Estimates, from a fitted model

Columns: ML-estimated c-axis length [angstroms]; ML-estimated enthalpy of formation [eV atom⁻¹]
TiVGe [P4/nmm] = 8.06 -0.58
Yb₅Si₃MoO₁₂ [P6₃/m] = 7.22 -3.2
CaZn₁.₉₈Cd₀.₀₂Sb₂ [P3̄m1] = 7.40 -0.53
Ce4Ge2S3O7 [I41/amd] = 9.45 -2.9
Mg3MnH7 [P63/mmc] = 7.94 -0.25
BaCr₂Ge₂ [I4/mmm] = 11.62 -0.34
Mo5P0.82B2.18 [I4/mcm] = 9.65 -0.41
Er₁₂Fe₂.₇₄In₂.₂₆ [I4/mmm] = 9.70 -0.28